Learned estimates of DFT results (not simulated directly).

When an Al-on-Mg substitution in calcium magnesium nitride (CaMg₂N₂) (space group P-3m1) is calculated with ML-r2SCAN with HSE06 band edges (remark: further charges may be stable), the E(1+/0) - E_VBM is 3.3 eV.

When antisite La on the Ca sublattice in CaLa₂In₂O₇ (space group P4₂/mnm) is calculated with ML-r2SCAN with HSE06 band edges (remark: further charges may be stable), the E(1+/0) - E_VBM is 4.2 eV.